* Nb5Cu4Ge4 (space group I4/m), Cu and Ge on each other's sites, charge: 0: ML-DFT-r2SCAN swap energy ΔE_swap for two nearby atoms 1.69 eV
* Ag2 O5 Zn2 (space group P-3m1, trigonal): ML-DFT-r2SCAN formation energy per atom -0.65 eV per atom
* β-Al1.25Ga0.75O3/β-Al0.25In0.25Ga1.5O3 on β-Ga2O3(001): an ML model of a dielectric-dependent hybrid + SOC (remark: this method failed a lab check) conduction band step from β-Al1.25Ga0.75O3 to β-Al0.25In0.25Ga1.5O3 -1.09 eV
* Al10 N12 (space group P21/c, monoclinic), (101) surface: ML-r²SCAN+rVV10 surface energy σ 1.77 J/m²
* interface of β-Al1.5Ga0.5O3 with β-Al0.75In0.5Ga0.75O3, strained to β-AlIn0.25Ga0.75O3 (010): an ML model of a dielectric-dependent hybrid + SOC (remark: this method failed a lab check) valence band step from β-Al0.75In0.5Ga0.75O3 to β-Al1.5Ga0.5O3 -0.20 eV
* I4/mmm Ba2ZrO4(001) on Pm-3m Mg3BiN(100): ML-r²SCAN+rVV10 with HSE06 band edges valence band step from Mg3BiN to Ba2ZrO4 -3.70 eV
* WO2 (space group R-3m), O migration by the vacancy mechanism, charge: -2, path: the easiest: ML-r²SCAN+U on a learned potential's paths migration energy 1.74 eV
* LaRh2/InGaAs2 (110) stack: ML-DFT-r2SCAN specific interface energy γi -0.21 J/m²
* CaMo3N4 (space group P-6m2): ML-DFT-r2SCAN shear modulus μ 179 GPa
* amorphous Hf0.6Sc0.4O1.8 on GaN: ML-r²SCAN with hybrid band edges (remark: a learned potential made the glass; this method failed a lab check) conduction-edge offset (Hf0.6Sc0.4O1.8 relative to GaN) 1.82 eV
* Ga1 O3 Pd4 Th2 (space group I4/mmm, tetragonal): ML-DFT-r2SCAN bulk elastic modulus 144 GPa
* a-HfSiO4 with a largely disordered LuPt overlayer, with 2 O/nm² at the interface: ML-DFT-r2SCAN (remark: a learned potential made the glass) unrelaxed work of separation 2.81 J/m²
* trigonal Si3N4 (10-10) deposited on CaFe2O4-type SrY2O4 (100): ML-r²SCAN+rVV10 (remark: this method failed a lab check) W_sep 2.35 J/m²
* N1 Si2 (space group I4/mmm, tetragonal): ML-DFT-PBEsol shear modulus μ 96 GPa
* hexagonal MnSb (10-10) on a rhombohedral RbTbSe2 (0001) substrate: ML-r²SCAN+rVV10 with HSE06 band edges (remark: this method failed a lab check; 4f levels left out) Schottky barrier height for electrons 2.54 eV
* a-HfSiO4 with a crystalline Mo3Ta overlayer: ML-DFT-r2SCAN (remark: a learned potential made the glass; this method failed a lab check) effective work function 4.22 eV
* interface of β-Al0.25In0.25Ga1.5O3 with β-Al1.5In0.5O3, strained to β-Ga2O3 (010): an ML model of a dielectric-dependent hybrid + SOC (remark: this method failed a lab check) valence band step from β-Al1.5In0.5O3 to β-Al0.25In0.25Ga1.5O3 0.24 eV
* As6 Ir3 Mg3 Rh11 Sn3 (space group P-62m, hexagonal): ML-DFT-r2SCAN plasma frequency 2.85 eV
* Co2 Ir1 Ni1 P8 (space group P21/m, monoclinic): ML-DFT-r2SCAN shear modulus μ 121 GPa
* a-P0.6Zr0.4O2.3/4H-SiC insulator-semiconductor interface: ML-r²SCAN with hybrid band edges (remark: a learned potential made the glass; this method failed a lab check) conduction-edge offset (P0.6Zr0.4O2.3 relative to 4H-SiC) 2.52 eV
* HfPdAu (space group P4/nmm), (100) surface: ML-DFT-r2SCAN vacuum work function 4.14 eV
* PdBi2/single-layer ZrS3 contact: ML-r²SCAN+rVV10 unrelaxed work of separation W_sep 0.36 J/m²
* interface of GaSb with Zn0.25Cd0.75Se, strained to GaSb (110): ML-HSE06 + SOC (remark: this method failed a lab check) conduction band step from GaSb to Zn0.25Cd0.75Se -0.66 eV
* interface of β-AlGaO3 with β-Al0.75Ga1.25O3, strained to β-Al1.5In0.25Ga0.25O3 (001): an ML model of a dielectric-dependent hybrid + SOC (remark: this method failed a lab check) conduction band step from β-AlGaO3 to β-Al0.75Ga1.25O3 -0.29 eV
* C2 Sc1 W1 (space group Fd-3m, cubic), (100) surface: ML-DFT-r2SCAN ΔE_H* (r2SCAN) -0.53 eV
* interface of β-Al1.5In0.5O3 with β-Al0.5In0.25Ga1.25O3, strained to β-Al0.75Ga1.25O3 (−201): an ML model of a dielectric-dependent hybrid + SOC (remark: this method failed a lab check) valence band step from β-Al0.5In0.25Ga1.25O3 to β-Al1.5In0.5O3 -0.18 eV
* interface of Mg0.25Zn0.75O with In0.375Ga0.625N, strained to ZnO (0001): ML-HSE06 + SOC (remark: this method failed a lab check) conduction band step from Mg0.25Zn0.75O to In0.375Ga0.625N -0.94 eV
* interface of In0.4375Ga0.5625Sb with In0.8125Al0.1875P0.75Sb0.25, strained to InAs0.0625P0.9375 (110): ML-HSE06 + SOC (remark: this method failed a lab check) valence band step from In0.8125Al0.1875P0.75Sb0.25 to In0.4375Ga0.5625Sb 1.03 eV
* Ca3 Ni1 Si4 (space group Pm, monoclinic), (10-1) surface: ML-RPBE O adsorption energy (RPBE) -1.48 eV
* O28 Re1 S4 Ta5 (space group R3, rhombohedral): ML-DFT-HSE06 estimated E_gap 3.40 eV
* Ca1 Ga4 O7 (space group C2/c, monoclinic), (31-1) surface: ML-DFT-r2SCAN E_vac − E_VBM 6.57 eV
* Cu9 Li6 O32 P8 (space group P-1, triclinic): ML-r²SCAN+U shear modulus μ 45.0 GPa